Estimated by a model fitted to DFT

diamond, N at a site normally held by C and one Ga atom in place of a host C atom side by side; ML-estimated HSE06 (remark: shallow levels aren't counted); charge transition level (-1/-2) below the conduction band minimum 0.07 eV
Si, complex formed by vanadium in an interstitial position and H in an interstitial position; surrogate HSE (remark: shallow levels aren't counted); transition level ε(+1/0) measured down from the CBM 0.49 eV
beta-Ga2O3 (space group C2/m), Te_O substitution beside P replacing a Ga atom; ML-estimated HSE06 (remark: shallow levels aren't counted); E_C − ε(+6/+4) 3.66 eV
beta-Si3N4 (space group P63/m), nearest-neighbor pair of a Fe_i interstitial and an O atom occupying a N site; ML-predicted HSE06 (remark: shallow levels aren't counted); transition level below conduction band (+2/+1) 3.89 eV
α-quartz SiO2, nearest-neighbor pair of an O interstitial and an As atom occupying an O site; estimated HSE06 (remark: shallow levels aren't counted); CBM-referenced depth of ε(-1/-3) 1.32 eV
wurtzite GaN, single Ga interstitial directly beside a vacant N site; surrogate HSE06 (remark: shallow levels aren't counted); charge transition level (+2/+1) below the conduction band minimum 0.8 eV
BN (space group F-43m), Mn at an interstitial site as a nearest neighbour of Sn substituting for B; ML-HSE06 (remark: shallow levels aren't counted); charge transition level (-1/-2) below the conduction band minimum 0.08 eV
beta-SiC, Be substituting for C next to substitutional P on the Si sublattice; estimated HSE06 (remark: shallow levels aren't counted); +1/0 level below the conduction band minimum 1.76 eV
rutile GeO2 (space group P42/mnm), nearest-neighbor pair of an extra, interstitial K atom and F on the O site; ML-HSE06 (remark: shallow levels aren't counted); ε(+2/0) measured down from the conduction band edge 0.1 eV
2H-MoS2 (space group P63/mmc), Cl interstitial as a nearest neighbour of an interstitial F atom; ML-estimated HSE06 (remark: shallow levels aren't counted); depth of the 0/-1 level below the CBM 0.18 eV
cubic Y2O3 (space group Ia-3), complex of a Ca atom occupying an Y site and Mo replacing an Y atom; surrogate HSE06 (remark: shallow levels aren't counted); transition level below conduction band (-1/-2) 0.36 eV
zinc-blende InP, Ga on P's site next to interstitial H; ML-HSE06 (remark: shallow levels aren't counted); ε(+2/+1) measured down from the conduction band edge 1.28 eV
anatase TiO2, F on O's site next to W on Ti's site; ML-predicted HSE06 (remark: shallow levels aren't counted); E_C − ε(+3/+2) 0.62 eV
bixbyite In2O3 (space group Ia-3), Re on the In sublattice and Sn on the In sublattice on neighbouring sites; surrogate HSE06 (remark: shallow levels aren't counted); energy of the +4/+3 transition below the conduction band bottom 1.01 eV
hexagonal La2O3 (space group P-3m1), Na on La's site next to Ta on La's site; estimated HSE06 (remark: shallow levels aren't counted); CBM-referenced depth of ε(-2/-4) 0.07 eV
monoclinic HfO2, one Li atom in an interstitial position as a nearest neighbour of Nb at a site normally held by Hf; estimated HSE06 (remark: shallow levels aren't counted); -1/-2 thermodynamic level below the CBM 0.03 eV
monoclinic ZrO2, Te on the O sublattice in the first coordination shell of the Sn-on-Zr substitution; surrogate HSE06 (remark: shallow levels aren't counted); energy of the 0/-2 transition below the conduction band bottom 0.98 eV
alpha-Al2O3 (space group R-3c), Ca on Al's site next to Hf on Al's site; estimated HSE06 (remark: shallow levels aren't counted); energy of the 0/-1 transition below the conduction band bottom 0.92 eV
rutile SnO2, Cd on Sn's site next to O on Sn's site; estimated HSE06 (remark: shallow levels aren't counted); depth of the +1/0 level below the CBM 2.22 eV
ZrSiO4 (space group I41/amd), substitutional Ba on the Zr site paired with F at a site normally held by O at nearest-neighbour distance; surrogate HSE06 (remark: shallow levels aren't counted); ε(+1/-1) measured down from the conduction band edge 5.23 eV
cubic Sc2O3 (space group Ia-3), Fe on Sc's site next to Sc on O's site; surrogate HSE06 (remark: shallow levels aren't counted); charge transition level (-1/-2) below the conduction band minimum 0.98 eV
wurtzite BeO, lanthanum atom occupying a beryllium site paired with a Cu_i interstitial; ML-predicted HSE06 (remark: shallow levels aren't counted); depth of the -2/-3 level below the CBM 0.11 eV
crystalline InGaZnO4, with Ga and Zn ordered in rows, F_O-W_Ga complex; ML-HSE06 (remark: shallow levels aren't counted); CBM-referenced depth of ε(+4/+3) 1.32 eV
zinc-blende GaAs (space group F-43m), 1NN complex of a single B atom replacing Ga with Li substituting for Ga; estimated HSE06 (remark: shallow levels aren't counted); distance of the -1/-2 level below the conduction band 0.99 eV